ML estimates for possibly hypothetical materials

Sr8Mg3AlGe4 [Pmna] by ML-DFT (r2SCAN) -> imaginary part of the dielectric constant due to interband transitions at 1.5 eV 16.1
In2SnZr [P4/mmm] by ML-DFT (r2SCAN) -> imaginary part of the dielectric constant due to interband transitions at 1.5 eV 23.7